Estimates for ideal, clean interfaces

formula  method  remark  work of separation [J/m²]
YGe (111)/PtSi (011) junction  ML-estimated r2SCAN+rVV10  -  2.1
Imm2 Cu2GeTe3(121) on R-3m Ba3P2O8(0001)  ML-estimated r2SCAN+rVV10  this method failed a lab check: work of separation  0.3
Ru (10-10)/Nb5B6 (010) junction  ML-estimated r2SCAN+rVV10  -  5.5
Fddd TiSi2(111) on I4/mmm Ca4Bi2O(001)  ML-estimated r2SCAN+rVV10  this method failed a lab check: work of separation  1
TiRu (111)/PdCoO2 (01-15) junction  ML-estimated r2SCAN+rVV10  -  4.7
Ti2GaN (0001)/ZrS3 (001) junction  ML-estimated r2SCAN+rVV10  this method failed a lab check: work of separation  4
Ta2B (001)/PrOBr (001) junction  ML-estimated r2SCAN+rVV10  this method failed a lab check: work of separation  0.8
Bi2Ir2O7 (100)/ZnGa2S4 (100) junction  ML-estimated r2SCAN+rVV10  this method failed a lab check: work of separation  0.6
Al6Ge5 (10-11)/SrZnO2 (100) junction  ML-estimated r2SCAN+rVV10  -  1.2
FeCo (110)/TiSb2 (101) junction  ML-estimated r2SCAN+rVV10  -  2.9
Nb5Te4 (100)/Cu3VS4 (110) junction  ML-estimated r2SCAN+rVV10  this method failed a lab check: work of separation  0.6
Hf3AlN (001)/TiAl3 (112) junction  ML-estimated r2SCAN+rVV10  -  3
Ce(001) on SrSnO3(001) (orthorhombic perovskite structure)  ML-estimated r2SCAN+rVV10  this method failed a lab check: a work of adhesion's change between two substrates  3.7
ThGe (100)/Sb (01-15) junction  ML-estimated r2SCAN+rVV10  -  1.1
I4/mmm Sr4As2O(001) on Fm-3m Na2Se(110)  ML-estimated r2SCAN+rVV10  -  0.6
Cmcm Sr3Sn2O7(100) on P4/nmm LaSF(001)  ML-estimated r2SCAN+rVV10  -  0.9